Machine-learning estimates, not calculations

crystal; system; theory; remark; (1−/2−) double acceptor level above the valence band [eV]
m-HfO2; In(Hf)-Na(Hf); surrogate HSE; shallow levels aren't counted; 1.22